crystal; method; remark; electron injection barrier [eV]
Pm-3m AuZn(111) on Fm-3m SrS(100); ML-r2SCAN+rVV10 with HSE06 band edges; this method failed a lab check; 1.13
P6/mmm AlB2(10-12) on I4/mcm BaTe2(112); ML-r2SCAN+rVV10 with HSE06 band edges; this method failed a lab check; 0.80
tetragonal WSi2(001)/tetragonal InGaAs2(100) [zincblende (110)] Schottky contact; ML-r2SCAN+rVV10 with HSE06 band edges; this method failed a lab check; 0.01
rutile-type RuO2(110)/hexagonal MoSe2(0001) Schottky contact; ML-r2SCAN+rVV10 with HSE06 band edges; this method failed a lab check; 1.14
hexagonal MoP(10-10)/monoclinic GeS2(001) Schottky contact; ML-r2SCAN+rVV10 with HSE06 band edges; this method failed a lab check; 1.38
cubic SrHg(110)/monoclinic AlNbO4(110) Schottky contact; ML-r2SCAN+rVV10 with HSE06 band edges; this method failed a lab check; 0.52
face-centered cubic Pt(111)/α-CaF2(111) Schottky contact; ML-r2SCAN+rVV10 with HSE06 band edges; this method failed a lab check; 4.75
tetragonal Ni3P(110)/cubic CaO(100) Schottky contact, lattice match 2; ML-r2SCAN+rVV10 with HSE06 band edges; this method failed a lab check; 2.53
hexagonal WN(10-10)/tetragonal AgLaOS(102) Schottky contact; ML-r2SCAN+rVV10 with HSE06 band edges; this method failed a lab check; 1.21
orthorhombic LaRh(010)/cubic ZnGa2O4(100) Schottky contact; ML-r2SCAN+rVV10 with HSE06 band edges; this method failed a lab check; 0.47
cubic RuAl(100)/tetragonal InGaSb2(001) [zincblende (100)] Schottky contact; ML-r2SCAN+rVV10 with HSE06 band edges; this method failed a lab check; -0.01
tetragonal CoSn2(101)/cubic ZnSe(110) Schottky contact; ML-r2SCAN+rVV10 with HSE06 band edges; this method failed a lab check; 0.96
rhombohedral Bi(01-15)/rhombohedral ZnSnO3(11-20) Schottky contact; ML-r2SCAN+rVV10 with HSE06 band edges; this method failed a lab check; 0.00
orthorhombic PtSi(101)/cubic CaO(100) Schottky contact; ML-r2SCAN+rVV10 with HSE06 band edges; this method failed a lab check; 2.43
cubic Nb3Sn(110)/bixbyite Lu2O3(110) Schottky contact; ML-r2SCAN+rVV10 with HSE06 band edges; this method failed a lab check; 1.32
tetragonal ZrSiSe(001)/cubic ZnSe(110) Schottky contact; ML-r2SCAN+rVV10 with HSE06 band edges; this method failed a lab check; 1.04
Pm-3n Nb3Te(100) on R-3m CuAlO2(11-20), fit 3; ML-r2SCAN+rVV10 with HSE06 band edges; this method failed a lab check; 1.55
face-centered cubic Rh(111)/trigonal Ge2As2Te5(0001) Schottky contact; ML-r2SCAN+rVV10 with HSE06 band edges; this method failed a lab check; 0.13
tetragonal Mo2B(101)/cubic Mg3NF3(100) Schottky contact; ML-r2SCAN+rVV10 with HSE06 band edges; this method failed a lab check; 2.17
B2 PrHg(100)/orthorhombic As2O5(100) Schottky contact; ML-r2SCAN+rVV10 with HSE06 band edges; "this method failed a lab check; 4f levels left out"; -0.08
P63/mmc Os(0001) on F-43m TaRuSb(110); ML-r2SCAN+rVV10 with HSE06 band edges; this method failed a lab check; 0.54
Pm-3m YbHg(110) on P63mc AlN(11-20); ML-r2SCAN+rVV10 with HSE06 band edges; this method failed a lab check; 2.70
Fm-3m Au(111) on F-43m AlAs(110), fit 2; ML-r2SCAN+rVV10 with HSE06 band edges; this method failed a lab check; 0.99
face-centered cubic Pd(100)/high-temperature BaGeO3(001) Schottky contact; ML-r2SCAN+rVV10 with HSE06 band edges; this method failed a lab check; 1.90
inverse perovskite Ti3AlN(110)/orthorhombic LiB3O5(100) Schottky contact; ML-r2SCAN+rVV10 with HSE06 band edges; this method failed a lab check; 2.70
tetragonal NbAs(001)/tetragonal Cu2CdSnS4(001) Schottky contact; ML-r2SCAN+rVV10 with HSE06 band edges; this method failed a lab check; 0.39
orthorhombic V2B3(111)/trigonal CaSb2O6(10-12) Schottky contact; ML-r2SCAN+rVV10 with HSE06 band edges; this method failed a lab check; 0.59
I4/m Ti5Se4(100) on Fd-3m C(100); ML-r2SCAN+rVV10 with HSE06 band edges; this method failed a lab check; 4.11
cubic LuMg(110)/monoclinic Ga2O3(100) Schottky contact; ML-r2SCAN+rVV10 with HSE06 band edges; this method failed a lab check; -0.03
tetragonal MoSi2(001)/monoclinic La2SiO5(10-1) Schottky contact, lattice match 2; ML-r2SCAN+rVV10 with HSE06 band edges; this method failed a lab check; 2.44
Fm-3m LaBi(100) on Pnma SrH2(100); ML-r2SCAN+rVV10 with HSE06 band edges; this method failed a lab check; 1.66
hexagonal C(0001)/cation-ordered rock-salt Li3NbO4(110) Schottky contact; ML-r2SCAN+rVV10 with HSE06 band edges; this method failed a lab check; 2.80